crystal & symmetry & system & theory & remark & result \\
\hline
Cu2Sb2MoS7 & Aea2 & interstitial Mo & ML-HSE & further charges may be stable & (0/-) charge transition level above the VBM 1.20 eV \\
ScRu/Ga2AsP(110) interface & - & - & ML-r²SCAN & - & interfacial energy σ -0.54 J m-2 \\
Li2Be3Fe3Ge2Ru2 & No. 1 & - & ML-r²SCAN & - & estimated band-gap energy 0.00 eV \\
BiB3O6 & P21/c & N on O's site & ML-HSE & further charges may be stable & (+/0) charge transition level above the VBM 0.94 eV \\
amorphous Al46B24Ni15Si15 oxynitride with 31% N & - & - & ML-r²SCAN with HSE06's shift & a learned potential made the glass; this method failed a lab check & estimated Tauc gap 4.34 eV \\
HfNi3Sc2Ge4 & No. 115 & - & ML-r²SCAN & - & free-carrier plasma frequency 3.21 eV \\
Sn5SiO3 & P21 & - & ML-r²SCAN & - & bulk elastic modulus 37.2 GPa \\
RhLi5N4 (110) & No. 83 & - & ML-r²SCAN & - & vacuum work function 2.66 eV \\
AlBiBaO4 & No. 5 & - & ML-r²SCAN & - & static dielectric constant κ 13.5 \\
CuEr6La2SbS14 & No. 46 & 300 K & ML-r²SCAN & - & isotopically pure lattice thermal conductivity 0.91 W/m-K \\
SrRb3GeP2S8O2 & No. 12 & - & ML-r²SCAN & - & m_e* 3.4 m₀ \\
Rb4H2BrF & No. 10 & - & ML-r²SCAN+rVV10 & - & effective mass of holes 8.6 m₀ \\
Ni6B2Mo6Ru3 & No. 60 & - & ML-r²SCAN & - & average linear thermal expansion coefficient at 300 K 7.3 ppm/K \\
CaAl4O7(100) covered by RuAs2(101) & - & - & ML-r²SCAN+rVV10 with HSE06 band edges & - & valence-band edge of RuAs2 above that of CaAl4O7 3.03 eV \\
Nb2AlC/O-terminated diamond(111) interface & - & - & ML-r²SCAN with HSE06 band edges & this method failed a lab check & φ_Bn 3.83 eV \\
rhenium & No. 194 & Y as a dilute alloying solute & ML-r²SCAN & - & solution energy relative to the elemental solute 2.71 eV \\
CoAuF6 & No. 194 & - & ML-r²SCAN+rVV10 & without LO-TO splitting & highest phonon wavenumber at q = 0 (without LO–TO splitting) 643 cm^-1 \\
MnYRbTe3 & No. 63 & - & ML-r²SCAN+rVV10 & - & bulk elastic modulus 21.9 GPa \\
SnCu4O4 & No. 13 & - & ML-HSE & - & ε_∞ 5.40 \\
MgZrSi & No. 62 & pair of Mg_Si and Si_Mg antisite defects, charge: 0 & ML-r²SCAN & - & formation energy of a pair of neighbouring anti-site defects 2.28 eV \\
K3Sr3PbIBr10 & Pc & - & ML-r²SCAN+rVV10 & - & effective mass of holes 4.6 m₀ \\
CsNO3 & R-3c & (10-14) surface & ML-r²SCAN+rVV10 & - & VBM depth below vacuum 5.77 eV \\
MnCrSb2 & No. 164 & - & ML-rev-vdW-DF2 & - & estimated band-gap energy 0.00 eV \\
junction between KTa0.75Sb0.25O3 and AgTaO3 (substrate: Sr0.5Pb0.5HfO3(001)) & - & - & an ML model of a dielectric-dependent hybrid + SOC & this method failed a lab check & conduction-band edge of AgTaO3 above that of KTa0.75Sb0.25O3 0.06 eV \\
Co2Si/Si(110) interface, with segregated Se & - & - & ML-r²SCAN & - & interfacial energy σ 0.59 J m-2 \\
InRbO & No. 12 & - & ML-r²SCAN & - & static dielectric constant κ 9.2 \\
amorphous As–Te–Se–S (41 at.% As, 17 at.% Te, 35 at.% Se and 7 at.% S) & - & - & ML-r²SCAN & a learned potential made the glass & ε_s 14.3 \\
junction between Al0.75Ga0.25As and In0.3125Al0.6875As0.875Sb0.125 (substrate: In0.375Al0.625As(001)) & - & - & ML-HSE06 + SOC & this method failed a lab check & conduction-band edge of In0.3125Al0.6875As0.875Sb0.125 above that of Al0.75Ga0.25As 0.07 eV \\
amorphous Ni–Mo–Ir–P (43 at.% Ni, 25 at.% Mo, 24 at.% Ir and 8 at.% P) & - & - & ML-r²SCAN & a learned potential made the glass & density 12.54 g/cc \\
TbTiGa4Ir2 & P-1 & (001) surface & ML-r²SCAN & - & vacuum work function 3.88 eV \\
amorphous Ga–Ge–Se–S (12 at.% Ga, 9 at.% Ge, 45 at.% Se and 34 at.% S) & - & - & ML-HSE & a learned potential made the glass & estimated bandgap without tail states 2.15 eV \\
FeV2I6Cl2 & No. 2 & - & ML-r²SCAN+U+rVV10 & - & m_e* 7.4 m₀ \\